{"compound": "Mg8Ir2Ga", "space_group": "C2/m, No. 12", "method": "ML-DFT-r2SCAN", "minimum plasma frequency [eV]": 3.64}
{"compound": "Y8Bi7Te9", "space_group": "Cmm2", "method": "ML-r²SCAN+rVV10", "minimum plasma frequency [eV]": 0.38}
{"compound": "Sr4CoSn8", "space_group": "Pmm2, No. 25", "method": "ML-DFT-r2SCAN", "minimum plasma frequency [eV]": 1.28}
{"compound": "La8PtZn2", "space_group": "C2/m, No. 12", "method": "ML-DFT-r2SCAN", "minimum plasma frequency [eV]": 2.12}
{"compound": "Ca2SnNb", "space_group": "P21/m", "method": "ML-DFT-r2SCAN", "minimum plasma frequency [eV]": 1.06}
{"compound": "Y2ZnSr4", "space_group": "P-4m2, No. 115", "method": "ML-r²SCAN+rVV10", "minimum plasma frequency [eV]": 0.95}
{"compound": "IrAg3", "space_group": "Pmmn", "method": "ML-DFT-r2SCAN", "minimum plasma frequency [eV]": 3.18}
{"compound": "Ru2NiCu8", "space_group": "C2/m, No. 12", "method": "ML-DFT-r2SCAN", "minimum plasma frequency [eV]": 2.89}